Estimated by a model fitted to DFT

film of copper zinc germanium sulfide (001) [I-42m] on gallium nitride (10-10) [P63mc] / ML-estimated r2SCAN+rVV10 / work of separation: 0.89 J/m²
Fd-3m LaPt2(110) on Ama2 Sr2GeSe4(100) / ML-estimated r2SCAN+rVV10 (remark: this method failed a lab check: work of separation) / work of separation: 1.54 J/m²